{"formula": "Li4Nb3TeO12", "sg": "P1", "xc": "ML-r2SCAN meta-GGA", "estimated band gap [eV]": 0.1}
{"formula": "Ce3Cs4Li4O12Pu", "sg": "Cmcm, #63", "case": "Va_Li migration, ion charge: 2, path: the easiest", "xc": "ML-r2SCAN on a learned potential's paths", "migration energy [eV]": 1.1}
{"formula": "GaAs0.9375Sb0.0625/In0.375Ga0.625P on Si0.1875Ge0.8125(001)", "xc": "ML-HSE06 with spin–orbit coupling", "remark": "this method failed a lab check", "barrier height for holes going from GaAs0.9375Sb0.0625 to In0.375Ga0.625P [eV]": 0.6}
{"formula": "amorphous 71.8SiO2·18.6K2O·9.6Al2O3", "xc": "ML-r2SCAN meta-GGA", "remark": "a learned potential made the glass", "static relative permittivity": 5.7}